Rough figures, taken from calculations and perturbed at random

Within approximate HSE06, substitutional scandium on the hafnium sublattice beside scandium at a hafnium site in monoclinic HfO2 (P21/c) is found to have a binding energy (positive if they attract) (Sc_Hf(-1) + Sc_Hf(-1) → Sc_Hf–Sc_Hf(-2)) of -0.07 eV.